A fitted model's guesses for materials that may not exist

amorphous Hf0.8Ti0.2O1.22N0.52 on Si; ML-r²SCAN with hybrid band edges (remark: a learned potential made the glass; this method failed a lab check); CBO (Hf$_{0.8}$Ti$_{0.2}$O$_{1.22}$N$_{0.52}$ relative to Si): 0.55 eV
amorphous B0.6N0.4O1.9 on monolayer WSe2; ML-r²SCAN with hybrid band edges (remark: a learned potential made the glass; this method failed a lab check); CBO (B$_{0.6}$N$_{0.4}$O$_{1.9}$ relative to WSe$_2$): 1.12 eV